- Mg4CsSb3 [P4/mmm]: ML-r²SCAN+rVV10 max. phononic bandgap width 25 cm-1
- BiHfAs [P-62m]: ML-r2SCAN meta-GGA max. phononic bandgap width 10 cm-1
- Mo2WN6 [I4_1/amd]: ML-r2SCAN meta-GGA max. phononic bandgap width 153 cm-1
- Sr2BaSi2O7 [C2/c]: ML-r2SCAN meta-GGA max. phononic bandgap width 197 cm-1
- Bi2Mg2Sr [P-3m1]: ML-r²SCAN+rVV10 max. phononic bandgap width 52 cm-1
- AgBS4O14 [P21/c]: ML-r2SCAN meta-GGA max. phononic bandgap width 93 cm-1
- K2CuO4 [I4/mmm]: ML-r2SCAN meta-GGA max. phononic bandgap width 279 cm-1
- PdNi2Cl8 [C2/m]: ML-r²SCAN+U max. phononic bandgap width 24 cm-1
- WSn3Cd4Cr2O18 [P321]: ML-r²SCAN+rVV10 max. phononic bandgap width 29 cm-1
- Cr3La2I4Cl6 [P222]: ML-r²SCAN+U+rVV10 max. phononic bandgap width 20 cm-1
- InMgON [P1]: ML-r2SCAN meta-GGA max. phononic bandgap width 28 cm-1
- beryllium metaphosphate [P-31m]: ML-r2SCAN meta-GGA max. phononic bandgap width 0 cm-1
- Cs4RbAgAs2 [C2/m]: ML-r²SCAN+rVV10 max. phononic bandgap width 39 cm-1
- Ag4HfSe4 [I-42m]: ML-r²SCAN+rVV10 max. phononic bandgap width 51 cm-1
- GaScTi [P6_3/mmc]: ML-r2SCAN meta-GGA max. phononic bandgap width 0 cm-1
- EuFrSiS4 [P2_1]: ML-r2SCAN meta-GGA max. phononic bandgap width 124 cm-1